Output of a DFT surrogate

| Compound | Space group | System | Method | ΔEf [eV] |
|---|---|---|---|---|
| La2PdP2 | P63/mmc | neutral Pd vacancy, Pd-rich | ML-r²SCAN | 1.25 |